# A fitted model's guesses for real and hypothetical materials (not first-principles results)

When the (110) facet of As6Mg4N12O in I-43m (from the bulk band edges) is calculated with ML-HSE06, the valence band maximum below the vacuum level is 7.3 eV.
We ran ML-HSE06 on a F vacancy defect in C32H28F6N8O4Ti in P-1 (remark: further charges may be stable) and found that its transition level ε(−/0) measured from the VBM is 3.2 eV.
We ran ML-r²SCAN+rVV10 on AgAlCd2Se4 in I-42m and found that its mh* is 1.0 m_0.
We ran ML-r²SCAN on LaZnGa in C2/m and found that its ωp is 2.7 eV.
When NaBe2AlTe4 in Pmn21 is calculated with ML-r²SCAN+rVV10, the modulus of rigidity (G) is 18 GPa.
We ran ML-r²SCAN on the (102) facet of orthorhombic Ca2Sn (from the bulk band edges) and found that its valence band maximum below the vacuum level is 3.1 eV.
When AgBi2In3 in Cmcm is calculated with ML-PBEsol+SOC, the electron-phonon resistivity at 300 K is 47 μΩ-cm.
When Cl5K3Mg in I4/mcm (at 300 K) is calculated with ML-r²SCAN+rVV10, the isotopically pure lattice thermal conductivity is 0.6 W m-1 K-1.